Learned estimates of DFT results for materials that may not exist:

ML-r²SCAN run on a-Ta0.54Bi0.22Ti0.18Zn0.06O2.1 (remark: a learned potential made the glass) finished: static dielectric constant = 23.2
ML-r²SCAN with HSE06 band edges run on HfNi2Ga/AlP(001) (remark: this method failed a lab check) finished: electron barrier = 0.58 eV
ML-HSE06 run on CsHfF5 [P4/mmm, tetragonal] finished: predicted band gap = 8.78 eV
ML-r²SCAN run on CaZr2O2N2 [R-3m, rhombohedral] finished: formation energy = -2.63 eV per atom
ML-r²SCAN+rVV10 run on Na2SnBr4 [Cmmm, orthorhombic] finished: electron effective mass = 0.64 electron masses
ML-HSE06 run on Tl2MoF5 [C2/m] finished: predicted band gap = 2.89 eV
ML-r²SCAN run on Ru2O5 [C2/c, monoclinic], (110) slab finished: work function = 6.50 eV
ML-r²SCAN+U run on Cu4Nb2O9 [Cc] finished: hole mass = 10.1 m_e
ML-r²SCAN run on Ba5In3HfNb3O18 [P-1, triclinic] finished: electron effective mass = 2.65 electron masses
ML-PBEsol run on Sn10S13 [C2/m, monoclinic], (110) slab finished: surface energy = 0.18 J/m²
ML-r²SCAN run on Mn2As [P-62m, hexagonal] finished: plasma frequency = 2.62 eV
ML-r²SCAN+rVV10 run on Im-3m Li(111) on P42/mnm MnF2(110) (remark: this method failed a lab check) finished: work of separation = 1.27 J/m²